YPO4 (100)–Ag (111) interface; ML-r2SCAN+rVV10 (remark: this method failed a lab check); work of interfacial separation per unit area: 0.62 J m-2
Fr2ReI6 (space group Fm-3m, cubic); ML-HSE06 hybrid DFT; predicted E_g: 2.10 eV
amorphous As58Ta42 oxide; ML-r2SCAN meta-GGA (remark: a learned potential made the glass); energy of formation: -2.33 eV per atom
BaSm2PtO5 (space group P4/mbm, tetragonal); ML-r2SCAN meta-GGA; static k value: 23.3